Surrogate-model predictions

compound, functional, work of separation [J/m^2]
film of Fe2P-type Pd₂Si(112̄1) on β-Co(110), surrogate r2SCAN+rVV10, 3.62